Estimates, from a fitted model

# ML-estimated ion-clamped dielectric constant; ML-estimated bulk modulus [GPa]; ML-estimated band gap [eV]; ML-estimated highest phonon frequency [THz]; ML-estimated elastic modulus [GPa]
TlMgBr3 is 3.93, 20.8, 3.97, 7.30, 27.3
Sr2Ca(ClS)2 is 3.72, 44.9, 4.38, 8.67, 63
GaNaS2 (C2/c, #15) is 4.28, 35.5, 3.57, 11.8, 41.6
FeK3F6 is 2.00, 38.4, 3.98, 15.5, 43.4
FeCs3C6N6 is 2.68, 27.0, 3.83, 62.8, 29.3
In4KCs2AsP4 is 7.8, 32.0, 1.21, 9.77, 47.7
Ga2Ba2Se5 is 5.5, 37.7, 2.42, 8.77, 49.4
Cr4Zr3S12 is 9.9, 56, 0.91, 11.6, 86
chromium(VI) fluoride is 2.68, 11.2, 3.07, 25.6, 19.0
In0.49Ga0.51N (P63mc, #186) is 5.8, 159, 1.85, 20.6, 201
Ca1.83Mg0.57Nb1.43O6.39 is 4.16, 134, 4.05, 25.2, 185
GdRhF6 is 2.55, 26.2, 3.43, 18.0, 51
Zn12Cs2Te4Se6S3 is 5.7, 47.5, 2.35, 9.66, 58
Ge2Sb2Te4S is 32.2, 39.4, 0.65, 6.93, 49.5
Cd0.7Sr0.3CO3 is 2.97, 89, 4.93, 43.9, 79
PSb is 23.7, 42.0, 0.82, 9.20, 69
Y2Sc2BaO7 is 4.10, 142, 5.26, 20.9, 203
Pr2V2Cu3O11 is 4.31, 88, 1.94, 26.6, 102
Ca0.04Sr0.96LaGaO4 is 4.04, 129, 4.91, 20.2, 160
V4SiSe8 (F-43m, #216) is 12.0, 74, 0.34, 13.8, 82
CsGeTe6 is 10.7, 14.6, 0.92, 6.89, 23.0
Co0.92Ni0.08I3 is 6.4, 14.0, 1.71, 6.80, 21.0
Tb2CaO4 is 3.95, 119, 5.14, 18.6, 158
SbSe2TeAs is 31.7, 40.5, 0.60, 6.43, 45.0